Machine-learning estimates, not calculations

{"compound": "rock-salt MgO", "system": "substitutional Cl on the O sublattice next to Cl replacing an O atom", "method": "estimated HSE06", "binding energy (positive if they attract) (between neutral defects) [eV]": 0.07}
{"compound": "θ-Al2O3", "system": "complex of substitutional Ge on the Al sublattice and a V_O vacancy", "method": "ML-predicted HSE06", "energy lowering upon pairing, Ge_Al(-1) + v_O(-1) + e⁻ → Ge_Al–v_O(-3) [eV]": 1.53}
{"compound": "monoclinic ZrO2", "system": "H at an interstitial site directly beside one Re atom in place of a host Zr atom", "method": "estimated HSE06", "pair binding energy at total charge +4 [eV]": -0.3}
{"compound": "α-quartz SiO2", "system": "interstitial F next to interstitial K", "method": "surrogate HSE06", "energy lowering upon pairing, F_i(-1) + K_i(+1) → F_i–K_i(0) [eV]": 1.52}
{"compound": "monoclinic HfO2", "system": "Ti in place of one Hf atom beside a Br atom occupying an O site", "method": "ML-predicted HSE06", "binding energy in the neutral charge state [eV]": 2.51}
{"compound": "α-quartz GeO2", "system": "Na on Ge's site next to interstitial K", "method": "surrogate HSE06", "binding energy evaluated at the host's own trapped hole's level [eV]": -1.52}
{"compound": "zinc-blende InP", "system": "oxygen on the phosphorus site next to antimony replacing an indium atom", "method": "ML-estimated HSE06", "binding energy (positive if they attract) (O_P(0) + Sb_In(+1) + e⁻ → O_P–Sb_In(0)) [eV]": 1.29}
{"compound": "wurtzite AlN", "system": "S on N's site next to interstitial Cl", "method": "ML-predicted HSE06", "binding energy at E_F = mid-gap [eV]": -0.02}
{"compound": "silicon", "system": "Cl occupying one Si site with the Ag-on-Si substitution as its nearest neighbour", "method": "ML-estimated HSE06", "stabilization energy of the pair in Ag_Si(0) + Cl_Si(+1) → Ag_Si–Cl_Si(+1) [eV]": 2.77}
{"compound": "diamond-cubic Ge", "space_group": "Fd-3m", "system": "Be atom at an interstitial site beside B in place of one Ge atom", "method": "surrogate HSE06", "binding energy (positive if they attract) (B_Ge(-1) + Be_i(0) → B_Ge–Be_i(-1)) [eV]": 0.42}
{"compound": "bulk 2H-WSe2", "system": "nearest-neighbor pair of manganese replacing a tungsten atom and an arsenic atom occupying a tungsten site", "method": "ML-predicted HSE06", "fixed-charge binding energy (q = -1) [eV]": -0.01}
{"compound": "3C-SiC", "system": "Cl atom occupying a C site beside Al in place of one Si atom", "method": "ML-predicted HSE06", "pair binding energy for a Fermi level at the conduction band's bottom [eV]": 1.37}
{"compound": "beta-Si3N4", "system": "Nb occupying one Si site paired with substitutional Re on the Si site at nearest-neighbour distance", "method": "ML-estimated HSE06", "binding energy, neutral complex from neutral partners [eV]": 1.02}
{"compound": "zinc-blende SiGe", "system": "Na_Si-F_i complex, an ordered alloy", "method": "ML-estimated HSE06", "pair binding energy at total charge 0 [eV]": 1.3}
{"compound": "bixbyite Sc2O3", "system": "potassium substituting for scandium paired with oxygen substituting for scandium", "method": "ML-estimated HSE06", "equilibrium binding energy at the conduction band's bottom [eV]": -1.04}
{"compound": "wurtzite ZnO", "space_group": "P63mc", "system": "Zn monovacancy directly beside a single Be atom replacing Zn", "method": "estimated HSE06", "binding energy evaluated at mid-gap [eV]": 0.29}
{"compound": "anatase TiO2", "space_group": "I41/amd", "system": "Li_Ti substitutional defect paired with an extra C atom between lattice sites at nearest-neighbour distance", "method": "ML-HSE06", "E_B (neutral) [eV]": 7.36}
{"compound": "diamond", "system": "complex of a Be atom occupying a C site and a Mn_i interstitial", "method": "ML-HSE06", "binding energy of the pair in charge state -1 [eV]": 3.71}
{"compound": "wurtzite GaN", "system": "Si on Ga's site next to interstitial Ni", "method": "surrogate HSE06", "complex binding energy, Si_Ga(+1) + Ni_i(+2) → Si_Ga–Ni_i(+3) [eV]": -1.25}
{"compound": "zinc-blende CdTe", "system": "single In atom replacing Cd and a single Mn atom replacing Cd on neighbouring sites", "method": "estimated HSE06", "binding energy (positive if they attract) (Fermi level at the valence band's top) [eV]": -0.1}
{"compound": "hexagonal La2O3", "system": "Lu_La-Y_La pair", "method": "ML-predicted HSE06", "complex binding energy, Lu_La(0) + Y_La(-1) → Lu_La–Y_La(-1) [eV]": 0.11}
{"compound": "bulk hexagonal BN", "system": "nearest-neighbor pair of interstitial sodium and a C_N substitution", "method": "estimated HSE06", "neutral-state association energy [eV]": 4.31}
{"compound": "zircon, ZrSiO4", "system": "vacancy of Si next to a vacancy of Si", "method": "surrogate HSE06", "Fermi-level-dependent binding energy at the valence band's top [eV]": 1.27}
{"compound": "hafnon (HfSiO4)", "system": "Se-on-O substitution as a nearest neighbour of substitutional Ta on the Hf site", "method": "estimated HSE06", "fixed-charge binding energy for Se_O(+4) + Ta_Hf(+1) → Se_O–Ta_Hf(+5) [eV]": -1.23}
{"compound": "β-Ga2O3", "system": "nearest-neighbour configuration of As at a site normally held by O and interstitial Ni", "method": "ML-estimated HSE06", "binding energy in the neutral charge state [eV]": 1.58}
{"compound": "HfZrO4", "space_group": "Pc", "system": "complex of a Be_i interstitial and a manganese atom at an interstitial site, an ordered alloy", "method": "ML-HSE06", "binding energy of the complex formed via Be_i(+2) + Mn_i(+3) → Be_i–Mn_i(+5) [eV]": -0.59}